Learned estimates of DFT results (not calculations).

We ran ML-r2SCAN meta-GGA on CaY2Mg3Au2Pd (space group Amm2) and found that its reflectance at 650 nm is 65.6 %.

We ran ML-r2SCAN meta-GGA on MnMo3 (space group Cmcm) and found that its reflectance at 650 nm is 61.8 %.

We ran ML-r2SCAN meta-GGA on Ti3Mn2B3N4 (space group P1) and found that its reflectance at 650 nm is 50.6 %.

When Y5Ni2Si (space group I4/mcm) is calculated with ML-r2SCAN meta-GGA, the reflectance at 650 nm is 55.8 %.

We ran ML-r2SCAN meta-GGA on Ti3RuIr2 (space group P4/mmm) and found that its reflectance at 650 nm is 51.8 %.

We ran ML-r2SCAN meta-GGA on Au4Bi3Ga16Mg2Ru8 (space group C2/m) and found that its reflectance at 650 nm is 49.6 %.

We ran ML-r2SCAN meta-GGA on Au3Ti (space group P63/mmc) and found that its reflectance at 650 nm is 53.3 %.

We ran ML-r2SCAN meta-GGA on Ga2RuY4Zn (space group I4/m) and found that its reflectance at 650 nm is 49.8 %.